Estimates for ideal, clean interfaces

[surrogate r2SCAN+rVV10] AlN(10-10) [P63mc] with a HoHg(111) [Pm-3m] overlayer (remark: this method failed a lab check: work of separation): work of separation = 2.38 J/m²
[surrogate r2SCAN+rVV10] P63/mmc Hf(10-11) on Immm Na2PtO2(001) (remark: this method failed a lab check: work of separation): work of separation = 2.02 J/m²
[surrogate r2SCAN+rVV10] SrSi6N8(010) [Imm2] with a Rh(111) [Fm-3m] overlayer (remark: this method failed a lab check: work of separation): work of separation = 3.03 J/m²
[surrogate r2SCAN+rVV10] P63mc BeO(11-20) on P-421m BaS3(100): work of separation = 0.35 J/m²
[surrogate r2SCAN+rVV10] Mo2N(100) [I41/amd] with an YPd3(110) [Pm-3m] overlayer: work of separation = 3.07 J/m²
[surrogate r2SCAN+rVV10] TbZn(100) [Pm-3m] with a WB(001) [I41/amd] overlayer: work of separation = 3.7 J/m²
[surrogate r2SCAN+rVV10] CaCO3(0001) [R-3c] with a SrMg2Bi2(10-11) [P-3m1] overlayer: work of separation = 0.66 J/m²
[surrogate r2SCAN+rVV10] YH2(111) [Fm-3m] with a NbP(101) [I41md] overlayer: work of separation = 2.57 J/m²
[surrogate r2SCAN+rVV10] K3Sb(0001) [P63/mmc] with an YNi2(100) [Fd-3m] overlayer (remark: this method failed a lab check: work of separation): work of separation = 0.9 J/m²
[surrogate r2SCAN+rVV10] R-3c Ni3C(11-23) on Pm-3m YbHg(110): work of separation = 2.99 J/m²
[surrogate r2SCAN+rVV10] P4/nmm LaOF(100) on Fm-3m ZrO2(110): work of separation = 1.41 J/m²
[surrogate r2SCAN+rVV10] AcOBr(001) [P4/nmm] with a ThGe(100) [Fm-3m] overlayer (remark: this method failed a lab check: work of separation): work of separation = 0.6 J/m²
[surrogate r2SCAN+rVV10] I4/mmm HfH2(101) on P-3m1 BaMg2As2(0001) (remark: this method failed a lab check: work of separation): work of separation = 0.89 J/m²
[surrogate r2SCAN+rVV10] Cd(0001) on top of Si-terminated Ti3SiC2(0001) (remark: this method has passed no lab check, and failed one on pairs that react): work of separation = 1.45 J/m²
[surrogate r2SCAN+rVV10] P63/mmc Hf(10-11) on Fm-3m YSe(100): work of separation = 1.7 J/m²
[surrogate r2SCAN+rVV10] SiO2(101) [I-42d] with an Ag2SiO3(010) [P212121] overlayer: work of separation = 1.59 J/m²
[surrogate r2SCAN+rVV10] TiSi(001) [Pnma] with a MgAg(100) [Pm-3m] overlayer: work of separation = 2.12 J/m²
[surrogate r2SCAN+rVV10] HgCdTe2(100) [P-4m2] [zincblende (110)] with a Mo2N(101) [I41/amd] overlayer (remark: this method failed a lab check: work of separation): work of separation = 2.19 J/m²
[surrogate r2SCAN+rVV10] P42/n Nb3Si(110) on Pm-3m YbHg(110): work of separation = 2.6 J/m²
[surrogate r2SCAN+rVV10] YIr2(110) [Fd-3m] with a TaB2(10-11) [P6/mmm] overlayer: work of separation = 3.87 J/m²
[surrogate r2SCAN+rVV10] NiB(111) [Cmcm] with a Re(0001) [P63/mmc] overlayer: work of separation = 5.02 J/m²
[surrogate r2SCAN+rVV10] ZrSi2(021) [Cmcm] with a TiO(20-1) [C2/m] overlayer: work of separation = 2.08 J/m²
[surrogate r2SCAN+rVV10] K2O(111) [Fm-3m] with a ZnS(0001)A [P63mc] overlayer: work of separation = 0.36 J/m²
[surrogate r2SCAN+rVV10] P63/mmc Tc(0001) on P-3m1 TiSe2(0001): work of separation = 1.65 J/m²
[surrogate r2SCAN+rVV10] Ru(0001) on top of Bi2O3(010) (remark: this method failed a lab check: a work of adhesion's change between two substrates): work of separation = 1.17 J/m²
[surrogate r2SCAN+rVV10] CaAgAs(0001) [P-62m] with a TiAl3(101) [I4/mmm] overlayer (remark: this method failed a lab check: work of separation): work of separation = 1.39 J/m²
[surrogate r2SCAN+rVV10] IrAs3(110) [Im-3] with a CdSnAs2(110) [I-42d] overlayer: work of separation = 1.61 J/m²
[surrogate r2SCAN+rVV10] B6O(01-12) [R-3m] with a SrCu2O2(100) [I41/amd] overlayer: work of separation = 2.38 J/m²
[surrogate r2SCAN+rVV10] Fm-3m Co2FeAl(111) on P63/mmc Zr(0001): work of separation = 4.66 J/m²
[surrogate r2SCAN+rVV10] ZrSi(001) [Cmcm] with a Ta2C(10-10) [P-3m1] overlayer: work of separation = 4.29 J/m²
[surrogate r2SCAN+rVV10] LaS(100) [Fm-3m] with a MoO2(010) [P21/c] overlayer: work of separation = 1.9 J/m²
[surrogate r2SCAN+rVV10] Mo2B(001) [I4/mcm] with a Lu(0001) [P63/mmc] overlayer: work of separation = 3.83 J/m²